Estimated by a model fitted to DFT

2H-MoS2 (P63/mmc), first-neighbour pair formed by Sn occupying one Mo site and Sb substituting for Mo by ML-HSE06 → energy gain upon Sb_Mo(-1) + Sn_Mo(-1) → Sb_Mo–Sn_Mo(-2) -0.33 eV
HfZrO4 (Pc), Al_Hf-Mn_i complex, an ordered alloy by ML-predicted HSE06 → pair binding energy at total charge +3 2.25 eV
wurtzite GaN, Zn on Ga's site next to interstitial Na by surrogate HSE06 → complex binding energy with E_F at the conduction band's bottom 0.71 eV
polar orthorhombic HfO2, N substituting for O and the Sc_Hf substitutional defect on neighbouring sites by estimated HSE06 → fixed-charge binding energy for N_O(+1) + Sc_Hf(-1) → N_O–Sc_Hf(0) 0.36 eV
wurtzite ZnO, S_O-Sn_Zn complex by estimated HSE06 → complex binding energy, S_O(0) + Sn_Zn(+1) → S_O–Sn_Zn(+1) -0.08 eV
4H-SiC, Al on C's site next to N on C's site by ML-estimated HSE06 → reaction energy gain for Al_C(-1) + N_C(+1) → Al_C–N_C(0) 0.74 eV
ZrSiO4 (I41/amd), Cu at an interstitial site and one Li atom in place of a host Zr atom side by side by ML-predicted HSE06 → charge-conserving binding energy for Li_Zr(-3) + Cu_i(+1) → Li_Zr–Cu_i(-2) 2.16 eV
zinc-blende GaAs, P substituting for Ga paired with In substituting for Ga at nearest-neighbour distance by ML-predicted HSE06 → binding energy (positive if they attract) (In_Ga(0) + P_Ga(+2) → In_Ga–P_Ga(+2)) 0.05 eV
bixbyite In2O3, tantalum on the indium site paired with zinc replacing an indium atom by ML-estimated HSE06 → binding energy (positive if they attract) (Ta_In(+2) + Zn_In(-1) → Ta_In–Zn_In(+1)) 0.99 eV
wurtzite AlN (P63mc), B on Al's site next to interstitial C by ML-predicted HSE06 → binding energy for E_F pinned at mid-gap 1.86 eV
alpha-Al2O3, one Be atom in place of a host Al atom and an interstitial H atom side by side by estimated HSE06 → binding energy with the Fermi level at mid-gap 1.23 eV
alpha-quartz SiO2, one C atom in an interstitial position and interstitial N side by side by ML-HSE06 → energy lowering upon pairing, C_i(+1) + N_i(0) → C_i–N_i(+1) 3.98 eV
tetragonal SrTiO3, first-neighbour pair formed by interstitial Co and W at a site normally held by Ti by ML-predicted HSE06 → binding energy associated with W_Ti(+1) + Co_i(+1) → W_Ti–Co_i(+2) -0.01 eV
diamond-cubic Ge (Fd-3m), interstitial Na atom and Ga occupying one Ge site side by side by ML-predicted HSE06 → binding energy of the neutral pair 1.15 eV
cubic diamond (C), K interstitial beside a Be atom at an interstitial site by ML-predicted HSE06 → binding energy (positive if they attract) (Be_i(0) + K_i(+1) + 2 e⁻ → Be_i–K_i(-1)) 1.11 eV
rutile TiO2, C at an O site paired with the Ti vacancy by ML-HSE06 → binding energy when E_F lies at the host's own trapped hole's level 1.96 eV